Rough figures, taken from calculations and perturbed at random

## alpha-gallium mononitride, Sn_Ga-Fᵢ associate
approximate HSE06 results
remark: F_i can rearrange into a lower defect
binding energy for neutral pair from neutral constituents (energy released on pairing): 3.45 eV